Machine-learning estimates, not calculations

1. 4H-SiC, Ga_Si-Crᵢ complex: ML-HSE (remark: shallow levels aren't counted) (+/0) charge transition level above the VBM 1.6 eV
2. monoclinic Ga₂O₃, Cl_O-Cᵢ complex: ML-predicted HSE pairing energy (isolated defects minus complex) for (Cl_O-Cᵢ)[+] from Cl_O[+] + Cᵢ[0] -0.08 eV
3. rhombohedral LaAlO₃, Ge_La-O_Al complex: estimated HSE pairing energy (isolated defects minus complex) for (Ge_La-O_Al)[+] from Ge_La[+] + O_Al[0] 0.7 eV
4. orthorhombic HfO₂ (Pca2₁, no. 29), B_Hf-La_Hf complex: ML-predicted HSE (remark: shallow levels aren't counted) (+/0) charge transition level above the VBM 0.71 eV